| Compound | Theory | Free energy of segregation to grain boundaries [eV] |
|---|---|---|
| S in the Au matrix (T = 650 K) | ML-r2SCAN | -0.66 |
| Ca in the Cu matrix (T = 700 K) | ML-r2SCAN | -1.35 |
| Tl in the Mo matrix (T = 900 K) | ML-r2SCAN | -1.31 |
| Ga in the Pt matrix (T = 400 K) | ML-r2SCAN | -0.13 |